# Properties predicted by machine learning (not calculations)

According to ML-r²SCAN shifted to the HSE06 gap, PdCdPu2O8 in Cmmm has a birefringence at long wavelengths of 0.47.
At the ML-r²SCAN shifted to the HSE06 gap level, Ba6V4TeS7O6 in P-1 shows a birefringence at long wavelengths of 0.35.
According to ML-r²SCAN shifted to the HSE06 gap, K2Ba3Se3O4F22 in R-3m has a birefringence at long wavelengths of 0.052.
At the ML-r²SCAN shifted to the HSE06 gap level, Na6OsO6 in R-3 shows a birefringence at long wavelengths of 0.42.
At the ML-r²SCAN+rVV10 shifted to the HSE06 gap level, BiAsF8 in P4_122 shows a birefringence at long wavelengths of 0.0132.
According to ML-r²SCAN+rVV10 shifted to the HSE06 gap, MgSiAs2 in I-42d has a birefringence at long wavelengths of 0.042.
At the ML-r²SCAN+rVV10 shifted to the HSE06 gap level, Ge15H17N3OS in P-1 shows a birefringence at long wavelengths of 0.157.
At the ML-r²SCAN+rVV10 shifted to the HSE06 gap level, Ac2GaN3 in Pnma shows a birefringence at long wavelengths of 0.078.
At the ML-r²SCAN+rVV10 shifted to the HSE06 gap level, Fr6ZrSb9As in P2_1 shows a birefringence at long wavelengths of 0.256.
At the ML-r²SCAN shifted to the HSE06 gap + spin-orbit coupling level, Cs2BaI4 in C2/m shows a birefringence at long wavelengths of 0.0245.
According to ML-r²SCAN+rVV10 shifted to the HSE06 gap, Li2PdBr6 in R-3 has a birefringence at long wavelengths of 0.049.
At the ML-r²SCAN+rVV10 shifted to the HSE06 gap level, Li2Ga2Te3S in C2 shows a birefringence at long wavelengths of 0.062.